- Au in Cu at 550 K: ML-r2SCAN meta-GGA free energy of segregation to grain boundaries -0.3 eV
- Cr in W at 550 K: ML-r2SCAN meta-GGA free energy of segregation to grain boundaries -0.6 eV
- Si0.15625Ge0.84375/GaAs on InAs0.0625P0.9375(110): ML-HSE06+SOC (remark: this method failed a lab check) hole barrier from the first layer into the second 0.5 eV
- junction between Ga0.9375Al0.0625N and In0.125Al0.5Ga0.375N on a (0001) GaN substrate: ML-HSE06+SOC (remark: this method failed a lab check) electron barrier from the first layer into the second 0.1 eV
- calcium tellurite (Pnma), Fe_Ca center: ML-HSE06 hybrid DFT (remark: further charges may be stable) transition level above valence band (+1/0) 1.6 eV
- film of ScSe on SiGe (100): ML-r2SCAN with HSE06 band edges (remark: this method failed a lab check) electron barrier 0.7 eV
- amorphous Zn0.51Si0.49O1.49: ML-r2SCAN+rVV10 (remark: a learned potential made the glass) formation energy -2.4 eV/atom
- Ba3Ni3Sb3H2 (P-62m): ML-r2SCAN meta-GGA predicted band gap 0.0 eV